Calculated results with some random noise added

{"compound": "hafnon, HfSiO4", "system": "nearest-neighbour configuration of a single H interstitial and Ti substituting for Hf", "method": "approximate HSE06", "ε(-2/-3) − E_V [eV]": 6.78}
{"compound": "zinc-blende ZnSe", "system": "1NN complex of a vacancy left by a missing Zn atom with one N atom in place of a host Se atom", "method": "approximate HSE06", "remark": "the host may rearrange around N_Se–v_Zn(0); N_Se–v_Zn can rearrange into a lower defect", "neutral binding energy [eV]": 0.79}
{"compound": "4H-SiC", "system": "P atom occupying a Si site next to an extra, interstitial C atom", "method": "approximate HSE06", "binding energy evaluated at the valence band's top [eV]": -1.21}
{"compound": "beta-Ga2O3", "space_group": "C2/m", "system": "Al-on-Ga substitution in the first coordination shell of the N-on-O substitution", "method": "approximate HSE06", "+1/0 level below the conduction band minimum [eV]": 2.34}
{"compound": "zinc-blende InP", "system": "Mg replacing an In atom paired with O replacing a P atom", "method": "approximate HSE06", "pair binding energy for a Fermi level at mid-gap [eV]": 0.87}
{"compound": "W", "system": "vacancy-mediated Mn_W (V_W partner), bcc", "method": "approximate r2SCAN", "long-range migration barrier (in all three dimensions) [eV]": 2.31}
{"compound": "sinoite (Si2N2O)", "system": "substitutional P on the Si site and P substituting for Si on neighbouring sites", "method": "approximate HSE06", "remark": "some electrons of P_Si–P_Si(-4) may be the host's own; P_Si–P_Si(-4) may not be converged; some electrons of P_Si(-3) may be the host's own", "binding energy (positive if they attract) (P_Si(-3) + P_Si(-1) → P_Si–P_Si(-4)) [eV]": 0.05}
{"compound": "cubic Y2O3", "space_group": "Ia-3", "system": "Si on Y's site next to interstitial H", "method": "approximate HSE06", "position of the +2/0 level above the VBM [eV]": 3.53}
{"compound": "hexagonal La2O3", "system": "substitutional Ge on the La sublattice next to a H_i interstitial", "method": "approximate HSE06", "remark": "some electrons of Ge_La–H_i(-3) may be the host's own; the host may rearrange around Ge_La–H_i(-3)", "defect-pair binding energy for Ge_La(-2) + H_i(-1) → Ge_La–H_i(-3) [eV]": -0.07}
{"compound": "litharge-type SnO", "system": "vacancy of Sn next to interstitial H", "method": "approximate HSE06", "binding energy in the neutral charge state [eV]": 2.31}
{"compound": "SrTiO3", "space_group": "I4/mcm", "system": "interstitial argon diffusion, tetragonal, charge 0", "method": "approximate HSE06", "long-range migration barrier (within the (1 -1 0) plane) [eV]": 1.2}
{"compound": "hexagonal BN", "system": "carbon replacing a nitrogen atom next to magnesium replacing a boron atom", "method": "approximate HSE06", "association energy for C_N(0) + Mg_B(+1) → C_N–Mg_B(+1) [eV]": 0.68}
{"compound": "fluorite CaF2", "system": "interstitial In atoms in the +3 charge state", "method": "approximate r2SCAN", "remark": "r2SCAN's barrier changed by -0.52 eV from the smaller supercell to the larger, so it may not be converged in the cell's size; In r2SCAN a form with the displaced host atom further from the guest, or the host further rearranged, lies up to 0.4 eV below the lowest compact form; The lowest form's or the saddle's largest moves, in the smaller cell and then in HSE06, add up to over 0.8 Å, so HSE06's value is less sure", "migration energy (in all three dimensions) [eV]": 2.52}
{"compound": "wurtzite AlN", "system": "O substituting for N directly beside C on the N sublattice", "method": "approximate HSE06", "binding energy of the pair in charge state 0 [eV]": 0.48}
{"compound": "wurtzite GaN", "space_group": "P63mc", "system": "As at a N site paired with a vacant N site", "method": "approximate HSE06", "binding energy (positive if they attract) (As_N(0) + v_N(+1) → As_N–v_N(+1)) [eV]": 0.74}
{"compound": "rutile GeO2", "space_group": "P42/mnm", "system": "complex of one N atom in place of a host O atom and one N atom in place of a host O atom at nearest-neighbour separation", "method": "approximate HSE06", "transition level below conduction band (-1/-2) [eV]": 1.04}
{"compound": "Hf0.5Zr0.5O2 in hafnia's polar orthorhombic form, with Hf and Zr in alternate (001) planes", "system": "aluminum on the hafnium site next to carbon substituting for oxygen", "method": "approximate HSE06", "remark": "the host may rearrange around Al_Hf–C_O(+5); Al_Hf–C_O(+5) may not be converged; the host may rearrange around Al_Hf(+1); the host may rearrange around C_O(+6); C_O(+6) may not be converged", "binding energy (Fermi level at the host's own trapped hole's level) [eV]": 2.29}
{"compound": "alpha-Al2O3", "system": "Ga_Al-Zn_Al pair", "method": "approximate HSE06", "binding energy when E_F lies at mid-gap [eV]": -0.26}
{"compound": "zircon (ZrSiO4)", "system": "nearest-neighbour configuration of an extra H atom between lattice sites and P occupying one Si site", "method": "approximate HSE06", "ε(+2/0) above the valence band maximum [eV]": 4.16}
{"compound": "monoclinic HfO2", "system": "nearest-neighbor pair of interstitial N and Sn substituting for Hf", "method": "approximate HSE06", "remark": "N_i can rearrange into a lower defect", "pair binding energy (Sn_Hf(0) + N_i(0) → Sn_Hf–N_i(0)) [eV]": -0.17}
{"compound": "zinc-blende ZnTe", "system": "interstitial vanadium diffusion, q=0, unpaired electrons: 3", "method": "approximate r2SCAN meta-GGA", "remark": "The search reached its limit of time before it had tried every likely hop, so a lower path is likelier than usual; In r2SCAN, at the highest saddle, a mostly filled level lies 0.31 eV above the host's conduction edge, so with that method's gap the defect may not hold this charge there; If the spin changes on the way, to 5 unpaired electrons, the barrier in r2SCAN could be as low as 0.73 eV; If the spin changes on the way, to 5 unpaired electrons, the barrier in HSE06 could be as low as 0.82 eV", "migration barrier (in all three dimensions) [eV]": 0.91}
{"compound": "c-Si", "system": "Sn on the Si site beside N replacing a Si atom", "method": "approximate HSE06", "binding energy of the +1 complex [eV]": 0.27}
{"compound": "α-quartz SiO2", "system": "Zr substituting for Si immediately neighbouring Zr occupying one Si site", "method": "approximate HSE06", "fixed-charge binding energy for Zr_Si(-1) + Zr_Si(0) → Zr_Si–Zr_Si(-1) [eV]": 0.33}
{"compound": "Si3N4", "space_group": "P63/m", "system": "Ag interstitial in the +1 charge state, β-phase", "method": "approximate HSE06", "migration barrier (along [0 0 1]) [eV]": 0.4}
{"compound": "monoclinic ZrO2", "system": "Hf on Zr's site next to a vacancy of Zr", "method": "approximate HSE06", "remark": "Hf_Zr–v_Zr can rearrange into a lower defect; v_Zr can rearrange into a lower defect", "binding energy (positive if they attract) (Fermi level at the conduction band's bottom) [eV]": -0.09}
{"compound": "zinc-blende GaAs", "space_group": "F-43m", "system": "one Sn atom in place of a host Ga atom as a nearest neighbour of the V_Ga defect", "method": "approximate HSE06", "remark": "Sn_Ga–v_Ga can rearrange into a lower defect", "(0/-1) level measured from the valence band maximum [eV]": 0.53}
{"compound": "wurtzite ZnO", "system": "V_Zn vacancy beside Li replacing a Zn atom", "method": "approximate HSE06", "transition level above valence band (0/-1) [eV]": 0.65}
{"compound": "In0.5Ga0.5As, with In and Ga in alternate (001) planes (the real alloy is mostly random)", "system": "Hf interstitial [+2]", "method": "approximate r2SCAN", "migration barrier (within the (0 0 1) plane) [eV]": 1.23}
{"compound": "bixbyite In2O3", "system": "Sc(In) diffusing via V(In) in the -3 charge state", "method": "approximate r2SCAN", "migration barrier (in all three dimensions) [eV]": 2.31}
{"compound": "2H-WSe2", "system": "P on Se's site", "method": "approximate HSE06", "0/-1 level relative to the VBM [eV]": 0.12}
{"compound": "NiSi2", "space_group": "Fm-3m", "system": "Ge migration by the vacancy mechanism, fluorite-type, on Si's site, paired with a vacancy of Si", "method": "approximate r2SCAN", "migration barrier (in all three dimensions) [eV]": 1.39}
{"compound": "rock-salt MgO", "system": "nearest-neighbor pair of interstitial H and Ti in place of one Mg atom", "method": "approximate HSE06", "energy of the +2/+1 transition below the conduction band bottom [eV]": 3.08}